1. Y14Sc2Te18Pt3Se3 (space group R3m): ML-r2SCAN+rVV10 shear modulus G 28.3 GPa
2. P solute in Ir at 400 K: ML-DFT (r2SCAN) GB segregation free energy -1.80 eV
3. TaMoB2 (space group Pmmn): ML-DFT (r2SCAN) formation energy per atom -0.67 eV/atom
4. Mo3Al4B2 (space group C2): ML-DFT (r2SCAN) formation energy per atom -0.34 eV/atom
5. Ga6Cu (space group Cmcm), neutral Ga vacancy, Ga-rich: ML-DFT (r2SCAN) defect formation enthalpy ΔHf 0.03 eV
6. BaCaMgAs2 (space group Cmc21): ML-r2SCAN+rVV10 formation energy per atom -1.30 eV/atom
7. ordered In0.5Al0.5As (space group I-42d), In-site Pm: ML-r2SCAN+rVV10 with HSE06 band edges (remark: further charges may be stable; 4f levels left out) trap level Et − Ev (−1/0) 1.95 eV
8. film of crystalline Ta3MoN4 on amorphous HfO2: ML-DFT (r2SCAN) (remark: a learned potential made the glass) rigid work of separation 1.33 J/m²